Values estimated by a neural network for materials that may not exist.

## tetragonal CaO3Sr in P4/nmm
ML-r2SCAN+U, with HSE06's ε∞ results
static dielectric constant: 19.8

## cubic B2BeSe4 in Fd-3m, (311) facet
ML-r2SCAN+rVV10 results
surface formation energy: 0.48 J m-2